Values estimated by a neural network for real and hypothetical materials (not first-principles results).

Within ML-DFT-r2SCAN, orthorhombic ordered ZnTe0.25S0.75 [Pmm2, no. 25] is found to have an electronic permittivity by r2SCAN of 6.14.

an a-Zr0.8La0.2O1.9/AlGaAs2 gate stack was studied in ML-r²SCAN with hybrid band edges (remark: a learned potential made the glass; this method failed a lab check), where its electron barrier equals 0.95 eV.

Within ML-DFT-r2SCAN, tetragonal Mo4IrPd2C [P4/nmm, no. 129] is found to have an estimated band gap of 0.00 eV.

Within ML-r²SCAN+rVV10, orthorhombic ordered Al0.4Ga1.6Se2.4S0.6 [Imm2, no. 44] (at 300 kelvin) is found to have an isotopically pure lattice thermal conductivity of 6.2 W/(m K).

the interface of CaSn0.5Ge0.5O3 with SrSnO3, coherently strained to (001)-oriented SrTiO3 was studied in an ML model of a dielectric-dependent hybrid with spin–orbit coupling (remark: this method failed a lab check), where its hole barrier from the first layer into the second equals 0.17 eV.

Ca2Mn4Co2Si4O17 [P-1] was studied in ML-r²SCAN+U+rVV10, where its hole mass equals 11.7 m_e.

Within ML-DFT-HSE06, rhombohedral Mg3TiO5 [R-3m, no. 166] is found to have an estimated band gap of 4.55 eV.

Ta2AlC on CdZnTe2(110) was studied in ML-DFT-r2SCAN, where its interface energy equals 0.90 J/m².